Estimated by a model fitted to DFT

formula & method & remark & separation work [J m⁻²] \\
\hline
tetragonal ZnSiAs$_2$(110)/orthorhombic LaGaO$_3$(100) interface & surrogate r2SCAN+rVV10 & - & 1.46 \\
TiSi$_2$(001) (Cmcm)/face-centered cubic Au(110) interface & surrogate r2SCAN+rVV10 & - & 2.59 \\
tetragonal CuGaSe$_2$(101)/zircon-type NbBO$_4$(100) interface & surrogate r2SCAN+rVV10 & - & 0.37 \\
trigonal Ta$_2$C(10$\bar{1}$0)/4H SiC(10$\bar{1}$0) interface & surrogate r2SCAN+rVV10 & this method failed a lab check: work of separation & 5.12 \\
CrB-type TaB(010)/cubic SrTl(110) interface & surrogate r2SCAN+rVV10 & - & 2.58 \\
Fm-3m Au(111) on R-3m Sr2NI(11-20) & surrogate r2SCAN+rVV10 & this method failed a lab check: work of separation & 1.09 \\
β-Co(110)/hexagonal TiB$_2$(10$\bar{1}$1) interface & surrogate r2SCAN+rVV10 & - & 3.98 \\
I-4 Ti3Ge(101) on P63/mmc Hf3Al3C5(0001) & surrogate r2SCAN+rVV10 & - & 2.9 \\